Rough figures, taken from calculations and perturbed at random

{"compound": "monoclinic ZrO2", "space_group": "P21/c", "system": "F_i–Cl_O", "method": "approximate DFT-HSE06", "remark": "F_i can rearrange into a lower defect", "E_bind (Cl_O (q = 0) + F_i (q = -1) -> (Cl_O–F_i) (q = -1), energy released on pairing) [eV]": 0.52}
{"compound": "baddeleyite-type HfO2", "system": "Li_i–Ca_Hf", "method": "approximate DFT-HSE06", "remark": "some electrons of Li_i(-1) may be the host's own", "E_bind (Fermi energy at the conduction band edge, energy released on pairing) [eV]": 0.72}
{"compound": "beta-Ga2O3", "space_group": "C2/m", "system": "H_i–Ca_Ga", "method": "approximate DFT-HSE06", "E_bind (neutral defects, energy released on pairing) [eV]": 4.2}
{"compound": "4H-SiC", "space_group": "P63mc", "system": "O on C's site next to interstitial H", "method": "approximate DFT-HSE06", "trap level Et − Ev (+3/+1) [eV]": 0.16}
{"compound": "HfSiO4", "space_group": "I41/amd", "system": "La on Hf's site next to Si on Hf's site", "method": "approximate DFT-HSE06", "remark": "the host may rearrange around La_Hf–Si_Hf(+1)", "E_bind (La_Hf (q = 0) + Si_Hf (q = +1) -> (La_Hf–Si_Hf) (q = +1), energy released on pairing) [eV]": 0.85}
{"compound": "α-Al2O3", "space_group": "R-3c", "system": "C on Al's site next to Ge on Al's site", "method": "approximate DFT-HSE06", "E_bind (C_Al (q = +1) + Ge_Al (q = +1) -> (C_Al–Ge_Al) (q = +2), energy released on pairing) [eV]": 0.31}
{"compound": "HfZrO4", "space_group": "Pc", "system": "F on O's site next to Ta on Hf's site, an ordered alloy", "method": "approximate DFT-HSE06", "remark": "F_O–Ta_Hf(-6) may not be converged; some electrons of F_O–Ta_Hf(-6) may be the host's own", "trap level Et − Ev (-2/-6) [eV]": 5.33}
{"compound": "low quartz (SiO2)", "system": "Zr_Si–As_Si", "method": "approximate DFT-HSE06", "E_bind (As_Si (q = +1) + Zr_Si (q = 0) -> (As_Si–Zr_Si) (q = +1), energy released on pairing) [eV]": 0.36}
{"compound": "AlN", "system": "S_N–Li_Al", "method": "approximate DFT-HSE06", "E_bind (neutral defects, energy released on pairing) [eV]": 6}